{"compound": "NaNi4B3O9", "space_group": "Ama2", "method": "ML-hybrid DFT (HSE06)", "optical refractive index": 1.87}
{"compound": "SnBeAs2", "space_group": "I-42d", "method": "ML-DFT (r2SCAN)", "optical refractive index": 3.37}
{"compound": "BaSiN2", "space_group": "Pnma", "method": "ML-hybrid DFT (HSE06)", "optical refractive index": 2.17}
{"compound": "Ba2YNi2AlO7", "space_group": "Ima2", "method": "ML-hybrid DFT (HSE06)", "optical refractive index": 1.95}
{"compound": "K2PtCl4", "space_group": "P4/mmm", "method": "ML-r²SCAN and r²SCAN+rVV10", "optical refractive index": 1.657}
{"compound": "Li6Zn3Ga4Si3Se10S12", "space_group": "C2/m", "method": "ML-r²SCAN and HSE06", "optical refractive index": 2.26}
{"compound": "Y3TlO6", "space_group": "C2", "method": "ML-hybrid DFT (HSE06)", "optical refractive index": 2.00}
{"compound": "La3Y13O24", "space_group": "C2", "method": "ML-r²SCANh, of the electrons alone, at long wavelengths", "optical refractive index": 1.91}
{"compound": "GeV2F12", "space_group": "R-3", "method": "ML-hybrid DFT (HSE06)", "optical refractive index": 1.593}
{"compound": "HfAgBiS4", "space_group": "Imma", "method": "ML-DFT (r2SCAN)", "optical refractive index": 2.96}
{"compound": "ZrFeZnO4", "space_group": "I4", "method": "ML-r²SCAN+U and HSE06", "optical refractive index": 2.04}
{"compound": "lithium magnesium nitride", "space_group": "P21/c", "method": "ML-DFT (r2SCAN)", "optical refractive index": 2.15}